The numbers that follow are not calculations or measurements: all are machine-learned estimates of what the specified method would give. Some random noise has been added.

According to surrogate HSE06, the pairing energy for neutral defects (isolated defects minus complex) for interstitial Zn next to interstitial Zr in α-Al2O3 (R-3c) equals about -0.4 eV.
The total vacancy-dopant binding energy that surrogate HSE06 assigns to a vacancy whose nearest neighbours include one Be and three N in diamond cubic Si (remark: all defects neutral) is 8.42 eV.
At the surrogate r2SCAN level, the segregation energy (energy change on moving the dopant from inside the semiconductor to its most stable interface site) for the Sb/SiGe(001) heterointerface hosting the Cr_i defect (remark: an idealized interface) is -0.93 eV.
The film-substrate work of separation (including relaxation, with the impurity remaining on the surface where it is more stable) obtained with surrogate r²SCAN+rVV10 for the Ru(0001)/delafossite-structured PdCoO2(01-12) junction incorporating Cl at 0.25 monolayer coverage (remark: this method has passed no lab check, and failed one on pairs that react) is about 0.6 J m⁻².
What does surrogate r2SCAN give for the relaxed work of adhesion of Ag(111) on C-terminated tungsten carbide-structured WC(0001) with 11.7 atoms of Cl per square nanometre where the two meet (remark: not checked against measurements)? 0.3 J m⁻².
Turning to the interface between Zn(0001) and Al2O3(0001) (corundum type) containing 5.1e14 atoms/cm² of B (remark: not checked against measurements), the surrogate r2SCAN relaxed film-substrate work of separation amounts to about 0.65 J m⁻².
The work of separation (relaxed separated slabs minus the joined interface, per unit area, with the impurity on its preferred side) that surrogate r²SCAN+rVV10 assigns to the Mo(110)-on-C-terminated ζ-Fe2N-structured W2C(110) interface carrying S at a coverage of 1/2 ML (remark: this method has passed no lab check, and failed one on pairs that react) is 0.8 J m⁻².
Turning to the B_i defect at an interface site in the HfIr3/SiGe(110) stack (remark: an idealized interface), the surrogate r2SCAN segregation energy (minimum dopant energy over interface sites minus its energy within the semiconductor) amounts to -4.7 eV.
Property: relaxed separation work; system: a layer of Na(110) on a substrate of TiO2-terminated cubic perovskite-structured SrTiO3(001) with H at a dose of 1.1e15 cm^-2 sandwiched between them (remark: not checked against measurements); surrogate r2SCAN value: about 1.12 J m⁻².
Applied to a single Al3PV defect in elemental silicon (remark: all defects neutral), surrogate HSE06 gives the total cluster binding energy as 4.80 eV.
The surrogate r²SCAN+rVV10 work of adhesion (energy per area to part the interface into relaxed surfaces, leaving the impurity where the energy is lower) for TiN(001) on TaN(110) (rock salt type) with an amount of C equivalent to 0.62 ML where the two meet (remark: this method has passed no lab check, and failed one on pairs that react) is 2.0 J m⁻².
Within surrogate HSE06, the full dissociation energy (cost of separating the cluster into a vacancy and individual dopants, all neutral) for a vacancy decorated with one Se and three Si on adjacent substitutional sites in Ge (germanium) comes to about 2.0 eV.
